These calculated values have been blurred a little, so none is exact.

If approximate r²SCAN is used for vacancy-assisted diffusion of substitutional P on N sites in zincblende boron nitride (F-43m, #216, q = +1), the resulting 3D migration barrier is about 7.69 eV.
Evaluating the association energy for neutral defects (positive means attraction) for Zn on Cu's site next to Zn on Cu's site in Cu2O (Pn-3m) with approximate HSE06 gives 0.57 eV.
Method: approximate HSE06 + spin-orbit coupling; property: CBO (Zn0.4375Mg0.5625Se relative to InP); structure: the InP/Mg0.5625Zn0.4375Se heterojunction (substrate: InP(110)) (remark: this method failed a lab check: barrier for electrons); value: about 0.52 eV.
Property: valence-edge offset (barrier for holes from GaN into Sn0.7Ta0.3O2.15); system: amorphous Sn0.7Ta0.3O2.15 on top of GaN (remark: a learned potential made the glass); approximate r2SCAN with hybrid band edges value: about 0.46 eV.
